These calculated values have been blurred a little, so none is exact.

We consider diffusion of interstitial Zr in garnet Al₅Y₃O₁₂ (2+ charge state) (remark: At the highest saddle the closed shell isn't the lowest electronic state; If the spin changes on the way, to 2 unpaired electrons, the barrier in r2SCAN could be as low as 1.94 eV; If the spin changes on the way, to 2 unpaired electrons, the barrier in HSE06 could be as low as 2.12 eV), for which the approximate DFT (r2SCAN) 3D migration energy barrier Em is 2.35 eV.
The short answer is that the approximate hybrid DFT (HSE06) migration energy barrier along the [0 1 0] direction for vacancy-mediated N diffusion on the O sublattice in θ-Al₂O₃ (1+ charge state) is 3.0 eV.
The 3D migration energy barrier Em for diffusion of interstitial P in bixbyite Y₂O₃ (5+ charge state) (remark: r2SCAN's barrier changed by -0.50 eV from the smaller supercell to the larger, so it may not be converged in the cell's size), according to approximate DFT (r2SCAN), is 2.7 eV.
Checked the approximate DFT (r2SCAN) 3D migration energy barrier Em for diffusion of interstitial O in Cu and got about 0.56 eV.
Approximate DFT (r2SCAN) | vacancy-mediated P diffusion on the N sublattice in rocksalt ZrN | 3D migration energy barrier Em | 3.4 eV
